Estimates, from a fitted model

Columns: ML-estimated work function Φ [eV]; ML-estimated ΔH_f [eV/atom]; ML-estimated bulk modulus [gigapascals]; ML-estimated shear modulus [GPa]; ML-estimated volume per atom [Å³]
BHSe = 4.88 -0.18 17.2 12.2 15.85
EuS2Sn = 3.85 -1.47 47.4 26.3 25.3
Hf0.96Zr0.04C = 4.20 -1.09 242 191 12.79
BrF3H2Si6 = 4.62 -1.00 18.6 11.8 18.20
Zn1.4Sn0.6Br2 = 4.88 -0.85 21.5 10.4 29.3
YbPSe4 = 5.09 -0.90 33.7 14.2 26.1
Na9P4 = 3.10 -0.50 29.4 15.9 23.2
Ca1.84Sr0.16O = 2.80 -2.16 48.1 21.0 24.2
ZrC0.8736N0.0364 = 3.69 -1.09 219 166 13.34
EuFNaSe = 3.28 -2.68 44.5 25.7 21.2
CoEuSi = 2.65 -0.59 62 37.0 19.50
Lu0.05Yb0.95 = 2.62 -0.04 17.6 10.5 40.5
Ce11Ga10 = 2.72 -0.64 56 30.2 26.2
Fe0.97Se1.8S0.2 = 4.80 -0.39 118 92 16.37
P0.988As0.012 = 4.31 -0.03 25.4 20.6 19.85
Tb0.92La0.08 = 2.96 -0.06 38.4 20.7 32.2
BaBeFTe = 3.58 -2.22 46.6 24.9 23.0
La0.7Sr0.3O6 = 5.08 -1.05 34.3 13.0 15.95
La0.73Sr0.27B6 = 2.51 -0.49 169 133 10.30
MgO2Pd = 5.04 -1.82 152 80 10.78
Ca7Te8 = 4.38 -1.85 41.1 25.8 32.1
Hf3Si = 3.62 -0.60 135 75 19.61
SnP2S5.9Te0.1 = 4.57 -0.33 23.4 13.0 23.2
PtC = 5.45 0.29 234 85 11.67